Estimated by a model fitted to DFT

Task: estimate the surrogate HSE result for the niobium-carbon pair (Nb_{Ga}–Cᵢ) in gallium monoarsenide (GaAs).
Answer: binding energy of the complex ((Nb_{Ga}–Cᵢ)[2+] formed from Nb_{Ga}[2+] + Cᵢ[0], energy cost of separating the pair) 0.55 eV

Task: estimate the ML-estimated HSE result for the palladium-sulfur pair (Pd_{Si}–S_{Si}) in elemental silicon (Si) (remark: shallow levels aren't counted).
Answer: (0/+) charge transition level below the CBM 0.47 eV

Q: What does estimated r²SCAN give for Si migration by the interstitial mechanism in TiO2 (P42/mnm) (rutile, charge +2)?
A: The migration barrier is 0.82 eV.

Q: What does ML-predicted HSE give for Sn on Al's site next to a vacancy of Al in wurtzite AlN (P63mc)?
A: The binding energy of the complex ((Sn_{Al}–v_{Al})[0] formed from Sn_{Al}[+] + v_{Al}[-], energy cost of separating the pair) is 1.05 eV.